Output of a DFT surrogate

When a film of a-Si0.7Nb0.3O1.84N0.2 on ML MoTe2 is calculated with ML-r²SCAN with hybrid band edges (remark: a learned potential made the glass; this method failed a lab check), the barrier height for electrons going from MoTe2 to Si0.7Nb0.3O1.84N0.2 is 0.6 eV.
When a film of a-Si0.8In0.2O1.63N0.18 on 4H-SiC is calculated with ML-r²SCAN with hybrid band edges (remark: a learned potential made the glass; this method failed a lab check), the barrier height for electrons going from 4H-SiC to Si0.8In0.2O1.63N0.18 is 0.8 eV.
When amorphous Al0.8La0.2O1.5 on Ga2AsP is calculated with ML-r²SCAN with hybrid band edges (remark: a learned potential made the glass; this method failed a lab check), the barrier height for electrons going from Ga2AsP to Al0.8La0.2O1.5 is 2.0 eV.
When a film of a-B0.6P0.4O1.5 on InAs is calculated with ML-r²SCAN with hybrid band edges (remark: a learned potential made the glass; this method failed a lab check), the barrier height for electrons going from InAs to B0.6P0.4O1.5 is 5.1 eV.